monolayer InSe on Bi(0001) / ML-r²SCAN+rVV10 / rigid work of separation: 0.3 J/m2
monolayer SnSe on Nb2CS2 / ML-r²SCAN+rVV10 / rigid work of separation: 0.4 J/m2
monolayer α-In2Se3 (tetrahedral In down) on V(110) / ML-r²SCAN+rVV10 / rigid work of separation: 5.7 J/m2
CuZn(110)/Sb$_2$Te$_3$ monolayer / ML-r²SCAN+rVV10 / rigid work of separation: 0.8 J/m2
TaC(100)/Bi$_2$Se$_3$ monolayer / ML-r²SCAN+rVV10 / rigid work of separation: 0.7 J/m2
Hf(0001)/MoSe$_2$ monolayer / ML-r²SCAN+rVV10 / rigid work of separation: 2.1 J/m2
Sn(101)/MoSi$_2$N$_4$ monolayer / ML-r²SCAN+rVV10 / rigid work of separation: 0.3 J/m2
Td-MoTe$_2$/ZrSe$_2$ monolayer / ML-r²SCAN+rVV10 / rigid work of separation: 0.3 J/m2
RuAl(110)/ZrS$_2$ monolayer / ML-r²SCAN+rVV10 / rigid work of separation: 2.0 J/m2
monolayer Bi2Te3 on V(110) / ML-r²SCAN+rVV10 / rigid work of separation: 3.9 J/m2
V(110)/SnS monolayer / ML-r²SCAN+rVV10 / rigid work of separation: 4.7 J/m2
Cr(100)/WSi$_2$N$_4$ monolayer / ML-r²SCAN+rVV10 / rigid work of separation: 1.2 J/m2
Al(100)/MoSSe monolayer (S side down) / ML-r²SCAN+rVV10 / rigid work of separation: 0.5 J/m2
Cu$_3$Au(111)/MoSSe monolayer (S side down) / ML-r²SCAN+rVV10 / rigid work of separation: 0.8 J/m2
monolayer BiOCl on Ga(010) / ML-r²SCAN+rVV10 / rigid work of separation: 0.2 J/m2
Ti(0001)/MoSSe monolayer (S side down) / ML-r²SCAN+rVV10 / rigid work of separation: 3.1 J/m2
Ag(110)/MoSe$_2$ monolayer / ML-r²SCAN+rVV10 / rigid work of separation: 0.8 J/m2
Zr(0001)/PtSe$_2$ monolayer / ML-r²SCAN+rVV10 / rigid work of separation: 3.2 J/m2
HfN(100)/α-In$_2$Se$_3$ monolayer (tetrahedral In down) / ML-r²SCAN+rVV10 / rigid work of separation: 2.1 J/m2
TaN(100)/MoSi$_2$N$_4$ monolayer / ML-r²SCAN+rVV10 / rigid work of separation: 0.9 J/m2
monolayer HfSe2 on Ir(100) / ML-r²SCAN+rVV10 / rigid work of separation: 1.5 J/m2
Nb(110)/SnS monolayer / ML-r²SCAN+rVV10 / rigid work of separation: 4.5 J/m2
NiSi$_2$(110)/BiOCl monolayer / ML-r²SCAN+rVV10 / rigid work of separation: 0.3 J/m2
HfTe$_2$/GaS monolayer / ML-r²SCAN+rVV10 / rigid work of separation: 0.2 J/m2
Ir(111)/GeSe monolayer / ML-r²SCAN+rVV10 / rigid work of separation: 2.1 J/m2
Cu(110)/PdSe$_2$ monolayer / ML-r²SCAN+rVV10 / rigid work of separation: 1.9 J/m2
monolayer GeSe on RuAl(110) / ML-r²SCAN+rVV10 / rigid work of separation: 3.1 J/m2
Co(10-10)/h-BN monolayer / ML-r²SCAN+rVV10 / rigid work of separation: 0.5 J/m2
Hf(0001)/arsenene monolayer / ML-r²SCAN+rVV10 / rigid work of separation: 3.5 J/m2
ZrSiTe/MoSe$_2$ monolayer / ML-r²SCAN+rVV10 / rigid work of separation: 0.3 J/m2
monolayer h-BN on Ag(110) / ML-r²SCAN+rVV10 / rigid work of separation: 0.4 J/m2
VSe$_2$/MoTe$_2$ monolayer / ML-r²SCAN+rVV10 / rigid work of separation: 0.3 J/m2